{"compound": "orthorhombic MnO2", "space_group": "Pbcn", "system": "magnesium incorporated on the manganese sublattice", "method": "ML-r2SCAN with HSE06 band edges", "remark": "further charges may be stable", "E(0/-1) - E_VBM [eV]": 0.44}
{"compound": "monoclinic BiNbO4", "space_group": "C2/c", "system": "niobium on the bismuth site", "method": "ML-r2SCAN with HSE06 band edges", "remark": "further charges may be stable", "E(0/-1) - E_VBM [eV]": 3.46}
{"compound": "rhombohedral ordered Hf0.75Zr0.25S2", "space_group": "R-3m", "system": "hydrogen interstitial", "method": "ML-r2SCAN+rVV10 with HSE06 band edges", "remark": "further charges may be stable", "E(0/-1) - E_VBM [eV]": 1.67}
{"compound": "Zn5Te4S", "space_group": "Imm2", "system": "Li on Zn's site", "method": "ML-DD-RSH-CAM", "remark": "further charges may be stable", "E(0/-1) - E_VBM [eV]": 0.02}
{"compound": "hexagonal AcCsS2", "space_group": "P63/mmc", "system": "potassium incorporated on the cesium sublattice", "method": "ML-hybrid DFT (HSE06)", "remark": "further charges may be stable", "E(0/-1) - E_VBM [eV]": 3.53}
{"compound": "hexagonal BaHfS9Si3", "space_group": "P-6c2", "system": "sulfur vacancy", "method": "ML-DD-RSH-CAM", "remark": "further charges may be stable", "E(0/-1) - E_VBM [eV]": 3.53}
{"compound": "hexagonal CuLa3S7Sn", "space_group": "P63", "system": "copper vacancy", "method": "ML-r2SCAN with HSE06 band edges", "remark": "further charges may be stable", "E(0/-1) - E_VBM [eV]": 0.43}
{"compound": "cubic F3MgRb", "space_group": "Pm-3m", "system": "rubidium self-interstitial", "method": "ML-hybrid DFT (HSE06)", "remark": "further charges may be stable", "E(0/-1) - E_VBM [eV]": 8.13}